* SrLa₂Co [P3̄m1, No. 164], (101̄0)-oriented surface: ML-DFT-r2SCAN surface energy σ 0.54 J/m^2
* LaNi₂Cu [R3̄m, No. 166], (0001)-oriented surface: ML-DFT-r2SCAN surface energy σ 1.21 J/m^2
* MoRuZn [I4mm, No. 107], (100)-oriented surface: ML-DFT-PBEsol surface energy σ 2.49 J/m^2
* Li₃Y₂SbC₁₅ [P3̄m1, No. 164], (0001)-oriented surface: ML-r²SCAN+rVV10 surface energy σ 0.20 J/m^2
* Tm4Rh9Ti5 [R-3m], (11-29) surface: ML-DFT-r2SCAN surface energy σ 1.89 J/m^2
* TeS2 [C2/m], (31-1) surface: ML-r²SCAN+rVV10 surface energy σ 0.20 J/m^2
* SrRu3O6 [C2/m], (100) surface: ML-DFT-r2SCAN surface energy σ 0.96 J/m^2
* Hf₄In₂CN [P3̄m1, No. 164], (011̄6)-oriented surface: ML-DFT-r2SCAN surface energy σ 1.77 J/m^2
* Zn₂AlSiPSe₄ [C222, No. 21], (010)-oriented surface: ML-DFT-r2SCAN surface energy σ 0.49 J/m^2
* TiMnGe₃Ru₇ [R3, No. 146], (101̄4)-oriented surface: ML-DFT-r2SCAN surface energy σ 2.25 J/m^2
* PbGaP₂ [I4̄2d, No. 122], (110)-oriented surface: ML-r²SCAN+rVV10 surface energy σ 0.57 J/m^2
* RbAgPS₃ [C2/m, No. 12], (001)-oriented surface: ML-DFT-r2SCAN surface energy σ 0.16 J/m^2
* Ba2RhIr [Fm-3m], (111) surface: ML-DFT-r2SCAN surface energy σ 0.44 J/m^2
* Bi₁₆GeO₁₉(SO₃)₇ [P1, No. 1], (001)-oriented surface: ML-DFT-r2SCAN surface energy σ 0.43 J/m^2
* VFeCr [P3m1, No. 156], (101̄2)-oriented surface: ML-DFT-r2SCAN surface energy σ 2.71 J/m^2
* Fe3NiP3Ir2 [I4mm], (105) surface: ML-DFT-r2SCAN surface energy σ 1.47 J/m^2